Neural-network predictions for materials that may not exist

monoclinic CsMgVCl6 (C2), (100) slab
functional: ML-r2SCAN+U+rVV10
predicted energy gap at the surface: 1.32 eV

monoclinic CaS2O5 (C2/c), (100) slab
functional: ML-r2SCAN+rVV10
predicted energy gap at the surface: 3.86 eV

triclinic LaSc2N3 (P1), (010) slab
functional: ML-r2SCAN meta-GGA
predicted energy gap at the surface: 0.79 eV

trigonal CaMnTe2 (P-3m1), (0001) slab
functional: ML-r2SCAN+rVV10
predicted energy gap at the surface: 1.09 eV

tetragonal Co3PCN2 (P-4), (101) slab
functional: ML-r2SCAN meta-GGA
predicted energy gap at the surface: 0.27 eV

monoclinic Na2Gd4CuO8 (Cc), (010) slab
functional: ML-r2SCAN meta-GGA
predicted energy gap at the surface: 0.75 eV

LaMgZnNbN4 (P1), (1-30) surface
functional: ML-r2SCAN meta-GGA
predicted energy gap at the surface: 1.53 eV

hexagonal Sm3MnInS7 (P63), (10-10) slab
functional: ML-r2SCAN meta-GGA
remark: 4f levels left out
predicted energy gap at the surface: 1.65 eV